ML estimates for possibly hypothetical materials (not simulated directly):

[ML-r2SCAN] Cs2PbGeBi2 (space group P212121): shear modulus = 4.45 GPa
[ML-r²SCAN+rVV10] Bi₂TeAu₂Se₇ (space group C2/c, #15): shear modulus = 15.1 GPa